Surrogate-model predictions

crystal	case	functional	binding energy (positive if they attract) (Cu_Hf(+1) + Si_Hf(+1) → Cu_Hf–Si_Hf(+2)) [eV]
baddeleyite-type hafnium dioxide	Cu at the Hf position neighboring Si at the Hf position	ML-HSE06	0.69